Ba2Y6MgTe12 (space group P3121) was studied in ML-r²SCAN+rVV10, where its cohesive energy E_c equals 4.7 eV/atom.